P21/m TaSe3(10-1) on P6/mmm ZrB2(0001), fit 2 by ML-r2SCAN+rVV10 → ΔΦ (TaSe3 relative to ZrB2) 0.63 eV
Immm Ti3B4(001) on Fm-3m Cu(111), fit 2 by ML-r2SCAN+rVV10 → ΔΦ (Ti3B4 relative to Cu) -1.11 eV